* amorphous SiO₂/HfO₂ with a dipole layer of Te oxide: ML-DFT (r2SCAN) (remark: a learned potential made the glass; this method failed a lab check; the HfO2 is largely crystalline) threshold shift -0.913 V
* Al₂O₃/Cu₃Ca interface, with 2 O/nm² at the interface: ML-DFT (r2SCAN) (remark: a learned potential made the glass) unrelaxed work of separation 2.31 J/m²
* VPdPt₃W in P4/mmm: ML-DFT (r2SCAN) estimated band gap 0.00 eV
* Na10PoSe3O17 in P-4m2: ML-DFT (r2SCAN) hole mass 15.3 m_e
* Y4SbO3 in Cmmm: ML-r2SCAN, from the Fermi surface mean plasma frequency 3.07 eV
* amorphous Al0.7B0.3O0.6N0.6 on 4H-SiC: ML-r2SCAN with hybrid band edges (remark: a learned potential made the glass; this method failed a lab check) electron barrier 1.10 eV
* Ca₃MoO₆ in Cmmm: ML-r2SCAN+U static permittivity 20.5
* Sr₇NiBi₇P₇Se₄S₇ in Pmm2: ML-r2SCAN+rVV10 plasma frequency 1.61 eV
* Sb(0001) on Ti-ended Ti2GaC(0001) (211 MAX structure): ML-r2SCAN+rVV10 (remark: this method failed a lab check) work of separation 2.19 J/m²
* junction between InGaAs (In content 87.5%) and In₀.₂₅Al₀.₇₅As₀.₆₈₇₅Sb₀.₃₁₂₅, pseudomorphic on GaAs(001): ML-HSE06 with spin–orbit coupling (remark: this method failed a lab check) electron barrier from the first layer into the second 0.77 eV
* YAg₂GaS₄ in P1, neutral yttrium vacancy defect, Y-rich limit: ML-r2SCAN+rVV10 defect formation energy 7.64 eV
* rhombohedral Sb (0001)/cubic InSb (110), fit 2: ML-r2SCAN+rVV10 with HSE06 band edges (remark: this method failed a lab check) electron barrier -0.19 eV
* amorphous MoNiP (atomic ratio Mo:Ni:P = 53:30:17): ML-DFT (r2SCAN) (remark: a learned potential made the glass; the modulus is about 15% above a fully relaxed glass's) Young's modulus 176 GPa
* Zn2Al2Se5 in P21, Sn on Se's site: an ML model of the study of a defect (r2SCAN, against HSE06's band edges) (remark: further charges may be stable) defect's formation energy in mid-gap, under the growth that favours it 2.35 eV
* tetragonal Cs₂HgO₂ (001)/orthorhombic AlGaN₂ (010) [wurtzite (10-10)] interface: ML-r2SCAN+rVV10 with HSE06 band edges valence offset (film less substrate) 1.07 eV
* crystalline Ru3Ti on amorphous ZrO2: ML-DFT (r2SCAN) (remark: a learned potential made the glass) unrelaxed work of separation 3.15 J/m²
* Zr solute in Au at 600 K: ML-DFT (r2SCAN) free energy of segregation to grain boundaries -0.20 eV
* Sr3As2 in R-3c, (01-15) surface: ML-DFT (r2SCAN) ionization energy 3.13 eV
* ordered CeNiSn₁.₅Ge₁.₅ in I4/mmm: ML-DFT-PBEsol bulk modulus 91 GPa
* tetragonal Si₃Ge (112) [diamond structure (110)]/orthorhombic InPO₄ (001) interface, fit 3: ML-r2SCAN+rVV10 with HSE06 band edges valence offset (film less substrate) 2.67 eV
* Ca(BH₄)₂ in P-4n2: ML-hybrid DFT (HSE06) estimated band gap 6.70 eV
* Zr₄Fe₃As in P6₃/mmc: ML-DFT (r2SCAN) bulk modulus 115 GPa
* CaP₂O₆N₂H₆ in Pmmn: ML-r2SCAN+rVV10 hole mass 5.4 m_e
* Ca₂TmH₆C₆O₁₁ in P2, 300 K: ML-DFT (r2SCAN) isotopically pure lattice thermal conductivity 1.53 W/(m K)